Surrogate-model predictions:

- Rb4Li3CuSe2S2 (P21): ML-r2SCAN meta-GGA ε_elec from r2SCAN 3.84
- FeB2 (Pnma), Ga on B's site: ML-DD-RSH-CAM (remark: further charges may be stable) (-/0) CTL above the VBM 0.71 eV